Estimated by a model fitted to DFT

surrogate r²SCAN+rVV10 gives Pm-3m BaNbO3(100) on Pm-3m Pd3Sn(100) an interface separation energy of 2.65 J/m^2.

surrogate r²SCAN+rVV10 gives a film of SrZn2As2 (0001) on Ac2O3 (0001) an interface separation energy of 1.43 J/m^2.

surrogate r²SCAN+rVV10 predicts that Pca21 ZrO2(100) on F-43m BeS(100) has an interface separation energy of 2.09 J/m^2.

surrogate r²SCAN+rVV10 gives a film of LaMg (110) on PtTe2 (0001) an interface separation energy of 1.59 J/m^2.